Properties predicted by machine learning for possibly hypothetical materials (not calculations).

We ran ML-HSE06 on triclinic Sn5O2(NbO4)2 (P-1) and found that its electronic dielectric constant is 5.55.

We ran ML-HSE06 on In2TeS4 (I4/m) and found that its electronic dielectric constant is 6.92.

We ran ML-HSE06 on monoclinic SrBi2Si2O8 (C2/c) and found that its electronic dielectric constant is 3.65.

We ran ML-HSE06 on rhombohedral Sr2ZnTeO6 (R-3) and found that its electronic dielectric constant is 3.67.